A fitted model's guesses for real and hypothetical materials (not simulated directly)

A cobalt substitutional on germanium (Co_Ge) in Be2Ge2AsP3 (C2) was studied in ML-DFT-HSE06 (remark: further charges may be stable), where its (0/-1) charge transition level above the VBM equals 0.30 eV.
TiAl(101) on α-silicon nitride-type Si3N4(10−10) was studied in ML-r2SCAN+rVV10 with HSE06 band edges, where its barrier height Φ_Bn equals 3.47 eV.